Approximate values from a learned model (not simulated directly).

At the ML-r2SCAN meta-GGA level, monoclinic In<sub>3</sub>N<sub>8</sub>NbTi<sub>9</sub>Zr<sub>3</sub> in P2/c shows a formation energy from the elements of -1.46 eV atom⁻¹. According to ML-r2SCAN+U, monoclinic MgMoSe<sub>3</sub> in C2/c has a formation energy from the elements of -0.85 eV atom⁻¹. At the ML-r2SCAN meta-GGA level, Na4ZnO3 in Cc shows a formation energy from the elements of -1.44 eV atom⁻¹. At the ML-r2SCAN meta-GGA level, pyrite N<sub>2</sub>Re shows a formation energy from the elements of 0.23 eV atom⁻¹.